Surrogate-model predictions

* hexagonal Pt2B(0001) with an orthorhombic HfSi(210) overlayer: surrogate r2SCAN+rVV10 ideal work of separation (W_sep) 3.66 J/m²
* Fm-3m Al(111) on P63mc MoN(10-10): surrogate r2SCAN+rVV10 ideal work of separation (W_sep) 2.55 J/m²
* cubic CdSe(110) with a hexagonal InN(11-20) overlayer: surrogate r2SCAN+rVV10 ideal work of separation (W_sep) 0.92 J/m²
* orthorhombic Ag2BaSnSe4(001) with an orthorhombic NbB(010) overlayer: surrogate r2SCAN+rVV10 (remark: this method failed a lab check: work of separation) ideal work of separation (W_sep) 2.47 J/m²
* orthorhombic MoGe2(001) with an orthorhombic ZrSi(001) overlayer: surrogate r2SCAN+rVV10 ideal work of separation (W_sep) 2.83 J/m²
* Pm-3m YbIn(110) on C2/m Ni3Sn4(100): surrogate r2SCAN+rVV10 ideal work of separation (W_sep) 2.53 J/m²
* cubic RhSi(110) with a cubic Ba3SnO(110) overlayer: surrogate r2SCAN+rVV10 ideal work of separation (W_sep) 1.4 J/m²
* tetragonal Ba2ZrO4(001) with a B2 TlCl(110) overlayer: surrogate r2SCAN+rVV10 ideal work of separation (W_sep) 0.59 J/m²
* cubic YIr2(111) with a cubic LaTe(100) overlayer: surrogate r2SCAN+rVV10 ideal work of separation (W_sep) 2.37 J/m²
* hexagonal CrSb(10-10) with a tetragonal TaTe4(100) overlayer: surrogate r2SCAN+rVV10 ideal work of separation (W_sep) 0.63 J/m²
* trigonal SrMg2Bi2(0001) with a cubic LaS(100) overlayer: surrogate r2SCAN+rVV10 (remark: this method failed a lab check: work of separation) ideal work of separation (W_sep) 0.96 J/m²
* P-62m CaP(10-10) on P-4m2 AlInP2(100) [zincblende (110)]: surrogate r2SCAN+rVV10 ideal work of separation (W_sep) 1.2 J/m²
* tetragonal Sr4P2O(101) with a trigonal Li2ZrF6(10-10) overlayer: surrogate r2SCAN+rVV10 ideal work of separation (W_sep) 0.52 J/m²
* orthorhombic Pd2B(010) with a hexagonal Nb2AlC(10-10) overlayer: surrogate r2SCAN+rVV10 ideal work of separation (W_sep) 3.21 J/m²
* trigonal GaAsO4(0001) with a hexagonal Ru(0001) overlayer: surrogate r2SCAN+rVV10 (remark: this method failed a lab check: work of separation) ideal work of separation (W_sep) 1.85 J/m²
* Fm-3m CoSi2(111) on P-3m1 HfTe2(0001): surrogate r2SCAN+rVV10 ideal work of separation (W_sep) 0.51 J/m²